Estimates, from a fitted model

Example 2.3. Pr₂Ti₂S₂O₅ has an ML-estimated mean atomic volume of 15.56 Å³.
IIRC the ML-estimated mean atomic volume of ClSe₈ is around 27.6 Å³ per atom.
Key facts about Nd₂Ni₂Se₂O₃
• ML-estimated volume per atom: 16.02 Å³
Here, Tb₂Bi₃I₃O₆ has an ML-estimated bandgap of 2.77 eV.